ML-r²SCAN predicts that orthorhombic cerium chromium sulfide (CeCrS3) in Pnma (at 300 K) has a κL of 4.2 W/m·K.
ML-HSE gives Cl incorporated on the S sublattice in trigonal hafnium sulfide (HfS2) in P-3m1 (remark: further charges may be stable) a (1+/0) level's depth below the conduction band minimum of 0.00 eV.
ML-r²SCAN+U and HSE06 predicts that ScUF6 in Fm-3m has a RI of 1.464.
ML-r²SCAN gives triclinic bismuth copper yttrium oxide (Bi2Cu5Y4O14) in P-1 (at 300 K) an anharmonic phonon line width in % of frequency (heat-capacity-weighted average) of 3.59.